Machine-learning estimates, not calculations

| crystal | space group | case | method | result |
|---|---|---|---|---|
| polar orthorhombic hafnium dioxide | Pca2₁, No. 29 | Sr-Be pair (Sr_Hf–Beᵢ) | surrogate HSE | pairing energy (isolated defects minus complex) for (Sr_Hf-Beᵢ)⁰ from Sr_Hf⁻² + Beᵢ⁺² 1.06 eV |
| α-aluminium oxide | - | S-vacancy pair (SO–VO) | surrogate HSE | pairing energy (isolated defects minus complex) for neutral defects 0.42 eV |
| 4H-carborundum | P6₃mc, No. 186 | Al-Mg pair (AlC–MgSi) | estimated HSE | pairing energy (isolated defects minus complex) for (Al_C-Mg_Si)⁰ from Al_C⁺¹ + Mg_Si⁻¹ 2.21 eV |